| Compound | Theory | Remark | Result |
|---|---|---|---|
| amorphous Sn55Ga13Se32 | ML-r2SCAN+D3 | a learned potential made the glass | predicted electronic band gap ignoring tail states 1.24 eV |
| amorphous TiO2–MgO–SiO2 (68 mol% TiO2, 23 mol% MgO, 9 mol% SiO2) | ML-HSE06 | a learned potential made the glass | predicted energy gap including band tails 4.02 eV |
| amorphous Si74Sr18Ti8 oxynitride with 38% N | ML-HSE06 | a learned potential made the glass | predicted energy gap including band tails 3.34 eV |
| amorphous Cr31S69 (at.%) | ML-r2SCAN+D3 | a learned potential made the glass | predicted electronic band gap ignoring tail states 1.62 eV |
| amorphous silicon strontium oxynitride (Sr/(Si+Sr) = 0.33, N/(N+O) = 0.34) | ML-HSE06 | a learned potential made the glass | predicted energy gap including band tails 4.19 eV |
| amorphous Ge0.56Y0.27Sc0.17O1.23N0.37 | ML-HSE06 | a learned potential made the glass | predicted energy gap including band tails 3.98 eV |
| amorphous Si68Mg26Ti6 oxide | ML-r2SCAN | a learned potential made the glass | predicted energy gap including band tails 3.27 eV |
| amorphous Ge13Se87 (at.%) | ML-r2SCAN+D3 | a learned potential made the glass | predicted electronic band gap ignoring tail states 1.71 eV |
| amorphous As76Ta16Ti8 oxynitride with 39% N | ML-HSE06 | a learned potential made the glass | predicted energy gap including band tails 2.84 eV |
| amorphous Se70Ga30 | ML-HSE06 | a learned potential made the glass | predicted electronic band gap ignoring tail states 2.04 eV |
| amorphous Ge10As3Te62Se25 | ML-HSE06 | a learned potential made the glass | predicted electronic band gap ignoring tail states 1.41 eV |
| amorphous Ge28Sb5Se14S53 (at.%) | ML-r2SCAN+D3 | a learned potential made the glass | predicted electronic band gap ignoring tail states 2.19 eV |
| amorphous Y72Si28 oxide | ML-HSE06 | a learned potential made the glass | predicted energy gap including band tails 5.33 eV |
| amorphous Ga9Si37S54 (at.%) | ML-HSE06 | a learned potential made the glass | predicted electronic band gap ignoring tail states 2.82 eV |
| amorphous Si0.76Ta0.24O1.27N0.57 | ML-r2SCAN | a learned potential made the glass | predicted energy gap including band tails 2.41 eV |
| amorphous Ge8Si5As60Se8S19 (at.%) | ML-HSE06 | a learned potential made the glass | predicted electronic band gap ignoring tail states 1.90 eV |